Estimates from a network trained on simulations for real and hypothetical materials (not calculations):

ML-r²SCAN predicts that I in Pt at 750 K has a free energy of grain boundary segregation of -0.99 eV.
ML-r²SCAN predicts that Hg in Al at 900 K has a free energy of grain boundary segregation of -0.42 eV.
ML-r²SCAN gives selenium in nickel at 450 K a free energy of grain boundary segregation of -0.94 eV.
ML-r²SCAN gives Sn in W at 450 K a free energy of grain boundary segregation of -1.55 eV.
ML-r²SCAN gives Ga in Cu at 500 K a free energy of grain boundary segregation of -0.23 eV.
ML-r²SCAN predicts that germanium in copper at 450 K has a free energy of grain boundary segregation of -0.40 eV.
ML-r²SCAN predicts that Au in Pt at 750 K has a free energy of grain boundary segregation of -0.15 eV.
ML-r²SCAN predicts that chlorine in silver at 400 K has a free energy of grain boundary segregation of -0.54 eV.
ML-r²SCAN gives selenium in copper at 700 K a free energy of grain boundary segregation of -0.80 eV.
ML-r²SCAN predicts that indium in copper at 450 K has a free energy of grain boundary segregation of -0.57 eV.
ML-r²SCAN predicts that Be in Ti at 800 K has a free energy of grain boundary segregation of -0.38 eV.
ML-r²SCAN gives gold in aluminum at 650 K a free energy of grain boundary segregation of -0.44 eV.
ML-r²SCAN predicts that zirconium in titanium at 400 K has a free energy of grain boundary segregation of -0.17 eV.
ML-r²SCAN gives F in Ni at 450 K a free energy of grain boundary segregation of -1.48 eV.
ML-r²SCAN gives Zn in Ni at 550 K a free energy of grain boundary segregation of -0.17 eV.
ML-r²SCAN predicts that ruthenium in titanium at 600 K has a free energy of grain boundary segregation of -0.54 eV.
ML-r²SCAN gives Bi in Pd at 600 K a free energy of grain boundary segregation of -0.41 eV.
ML-r²SCAN predicts that magnesium in titanium at 800 K has a free energy of grain boundary segregation of -0.17 eV.
ML-r²SCAN predicts that niobium in aluminum at 900 K has a free energy of grain boundary segregation of -0.36 eV.
ML-r²SCAN predicts that calcium in tantalum at 600 K has a free energy of grain boundary segregation of -1.18 eV.
ML-r²SCAN gives gold in titanium at 400 K a free energy of grain boundary segregation of -0.36 eV.
ML-r²SCAN predicts that Zn in Rh at 700 K has a free energy of grain boundary segregation of -0.24 eV.
ML-r²SCAN predicts that mercury in nickel at 450 K has a free energy of grain boundary segregation of -0.82 eV.
ML-r²SCAN predicts that tellurium in ruthenium at 900 K has a free energy of grain boundary segregation of -0.99 eV.
ML-r²SCAN predicts that platinum in cobalt at 600 K has a free energy of grain boundary segregation of -0.31 eV.
ML-r²SCAN gives H in Ti at 550 K a free energy of grain boundary segregation of 0.01 eV.
ML-r²SCAN gives yttrium in silver at 600 K a free energy of grain boundary segregation of -0.40 eV.
ML-r²SCAN gives potassium in molybdenum at 550 K a free energy of grain boundary segregation of -2.29 eV.
ML-r²SCAN gives thallium in aluminum at 900 K a free energy of grain boundary segregation of -0.73 eV.
ML-r²SCAN gives Tc-doped hcp-Co at 700 K a free energy of grain boundary segregation of -0.22 eV.
ML-r²SCAN predicts that technetium in platinum at 650 K has a free energy of grain boundary segregation of 0.01 eV.
ML-r²SCAN gives chlorine in molybdenum at 700 K a free energy of grain boundary segregation of -2.23 eV.